tetragonal HfV2Co (P4/nmm, no. 129) | ML-r2SCAN meta-GGA | cohesion energy 5.20 eV atom⁻¹
rhombohedral CsPt2Al2 (R-3m, no. 166) | ML-r2SCAN meta-GGA | D_calc 7.60 g cm⁻³
trigonal WTi3Sb2As2 (P3m1, no. 156) | ML-r2SCAN meta-GGA | reflectivity at 450 nm 47.4 %
monoclinic Ta3Ga4Fe3As6N (C2/m, no. 12) | ML-r2SCAN meta-GGA | interband imaginary permittivity ε″ at 0.75 eV 26.7
BaH2At (Fmmm) | ML-HSE06 hybrid DFT | birefringence Δn 0.048
Ag(111) on ScAuSn(110) | ML-r2SCAN+rVV10 with HSE06 band edges (remark: this method failed a lab check) | hole injection barrier -0.10 eV
triclinic GeN4H10F6 (P-1, no. 2) | ML-r2SCAN+rVV10 | mean atomic volume 8.38 Å³ per atom
tetragonal NbRuPt (I4mm, no. 107) | ML-r2SCAN meta-GGA | ρλ product along the best axis 8.4 ×10⁻¹⁶ Ω m²
tetragonal Co5Zn3 (P4/mmm, no. 123) | ML-r2SCAN meta-GGA | mean atomic volume 11.7 Å³ per atom
rhombohedral Cd3Rh2(SeO3)6 (R-3c, no. 167) | ML-r2SCAN meta-GGA | electron effective mass along the c axis 2.68 m_0
trigonal NaBa4Mn2O9 (P321, no. 150) | ML-r2SCAN+U | C_abs/V of a small sphere in water (400–700 nm) 2.81 μm²/μm³
hexagonal Ir3Sn2Ge (P-62m, no. 189) | ML-r2SCAN meta-GGA | ρλ product along the best axis 10.0 ×10⁻¹⁶ Ω m²
tetragonal Ni3Sn2Hg7Sb3 (P4mm, no. 99) | ML-r2SCAN meta-GGA | lowest Drude plasma frequency 3.31 eV
KSrTaTcO6 (Cmmm) | ML-r2SCAN + SOC | valence-band spin-splitting strength α_v 0.0000 eV Å
monoclinic Cr2ZrWO8 (C2/m, no. 12) | ML-r2SCAN+U | d ln M/d ln V 0.26
trigonal Ba15SiW7Au2Se18Br28 (P3m1, no. 156) | ML-r2SCAN+rVV10 shifted to the HSE06 gap | ordinary-ray index of refraction at a wavelength of 589 nm 2.50
monoclinic Mg3Zn4Ga2 (C2/m, no. 12) | ML-r2SCAN meta-GGA | RMS Fermi velocity 10.5 ×10⁵ m/s
trigonal Mn6NbB9C (P-31m, no. 162) | ML-r2SCAN meta-GGA | mean atomic volume 8.43 Å³ per atom
monoclinic TlCaInBr6 (Cm, no. 8) | ML-r2SCAN+rVV10 | CB1–CB2 separation 1.48 eV
tetragonal Ga2GeS (I-42d, no. 122), at 300 K | ML-r2SCAN+rVV10 | lattice thermal conductivity along [001] 10.2 W/m·K
trigonal Sr2RuC18H18Br6 (P-3, no. 147) | ML-r2SCAN+rVV10 | cohesion energy 4.87 eV atom⁻¹
trigonal Li3SmBi2 (P-3m1, no. 164) | ML-r2SCAN meta-GGA | interband imaginary permittivity ε″ at 1.5 eV 13.0
monoclinic NdMn2ZnIn (P2/c, no. 13) | ML-r2SCAN meta-GGA | negative ratio of transverse to axial strain 0.262
amorphous La0.7Zr0.3O1.2N0.3 | ML-r2SCAN+rVV10 (remark: a learned potential made the glass) | average cation coordination 6.08